Approximate values: calculated results with some random noise added.

The short answer is that the approximate DFT (r2SCAN) binding energy (positive if they attract) (C_Ga(+1) + N_i(0) → C_Ga–N_i(+1)) for C on Ga's site next to interstitial N in wurtzite GaN (P63mc) is 2.00 eV.
What does approximate hybrid DFT (HSE06) give for the transition level above valence band (0/-1) of the lutetium–niobium complex (Lu(Hf)–Nb(Hf)) in monoclinic hafnium dioxide (P21/c)? 4.01 eV.
We consider Na as an interstitial at the interface of GaAs on Ge(001) (1.55×10¹⁴ per cm²), for which the approximate hybrid DFT (HSE06) segregation energy (from the interior of GaAs) is about -0.16 eV.
The binding energy (positive if they attract) (between neutral defects) that approximate hybrid DFT (HSE06) assigns to the fluorine–vacancy complex (F(O)–V(Sr)) in tetragonal strontium titanium oxide (remark: sensitive to the host's soft mode; the perfect host can distort, which the reference lacks; the host may rearrange around v_Sr(0)) is 2.08 eV.
The approximate DFT (r2SCAN) result for the upper bound on the migration barrier (in all three dimensions) of interstitial tin diffusion in ZnO (zinc monoxide) (+2 charge state) is 0.98 eV.
For Si0.5Ge0.5 contacted by amorphous Ti0.50(Si,Ge)0.50 (sample 22) with P in place of Ge at site 3 of plane 5 (neighboring atoms: 2 Ge, 2 Si), the approximate r2SCAN (VASP, unrelaxed, k points: 4) segregation energy from the bulk is -0.28 eV.
Here the binding energy (positive if they attract) (Fermi level at mid-gap) for the boron–gallium complex (B(Si)–Ga(Si)) in 4H-carborundum is given by approximate hybrid DFT (HSE06) as -0.92 eV.
We report the approximate DFT (r2SCAN) transition level above valence band (+1/0) for Al on Si's site next to S on O's site in α-quartz SiO2 (P3221) as 0.56 eV.
Entry for the aluminum–titanium complex (Al(Si)–Ti(Si)) in β-trisilicon tetranitride: approximate hybrid DFT (HSE06) transition level below conduction band (0/-1) = 5.73 eV.
The hole barrier from the lower sheet into the upper that approximate r2SCAN+rVV10 with HSE06 band edges assigns to arsenene/SnSe2 bilayer (remark: this method failed a lab check: barrier for holes) is about -0.90 eV.
For the segregation energy per defect of a Σ5(310) grain boundary in Mo with C at interstitial site 1, O at interstitial site 2 and N substituted at the tight site, approximate r2SCAN (Ansatz, on a learned potential's structure, mesh ang: 32) yields -1.74 eV.
Within the approximate DFT (r2SCAN) approximation, the upper bound on the migration barrier (in all three dimensions) for vacancy-mediated zinc diffusion on the tantalum sublattice in hexagonal TaN (tantalum(III) nitride) (P-6m2, WC-type) takes the value 4.37 eV.
In approximate r2SCAN+rVV10 with HSE06 band edges, the valence offset (film less substrate) associated with Cmcm InVO4(010) on P3121 Te(10-10) is -3.20 eV.
Checked the approximate DFT (r2SCAN) vacancy formation energy for vacancy-mediated copper diffusion on the ruthenium sublattice in Ru (elemental ruthenium) and got about 2.7 eV.
[approximate DFT (r2SCAN)] The free energy of segregation to grain boundaries for nickel in titanium at 550 K is about -0.6 eV.
